A fitted model's guesses for real and hypothetical materials.

crystal, space group, functional, energy difference between the first and second conduction bands [eV]
CaMgAsCl, R3̄m, ML-r²SCAN+rVV10, 0.4
NaBiO₂, P4/nmm, ML-r²SCAN+rVV10, 0.2
C₁₅H₁₅Cl₂N₃O₄, P1̄, ML-r²SCAN+rVV10, 0.1
Cs2Br3O8(BrO3), P63, ML-r2SCAN, 0.0
Fr₂HfSnSe₄, P2/m, ML-r2SCAN, 0.8
Rb₂Li₂HfSe₄, C222, ML-r²SCAN+rVV10, 0.3
CdH₁₈C₁₁Cl₁₀, C2/c, ML-r²SCAN+rVV10, 0.1
Mg₂Sb₂WSe₄, P4̄2m, ML-r²SCAN+rVV10, 0.3
Rb₂SrZn₂F₈, C2, ML-r²SCAN+rVV10, 2.5
LaNd₃W₄N₁₂, Cmce, ML-r2SCAN, 0.1
SiN₂, Pa3̄, ML-r²SCAN+rVV10, 0.3
Rb₄GeSiSe₆, P1̄, ML-r²SCAN+rVV10, 0.3